Surrogate-model predictions

ML-predicted r²SCAN+rVV10 run on P4/mmm MnAl(201) on Pm-3m YPt3(100) finished: work of separation = 4.23 J/m²
ML-predicted r²SCAN+rVV10 run on Im-3m Na(111) on R-3m B13C2(0001) finished: work of separation = 1.99 J/m²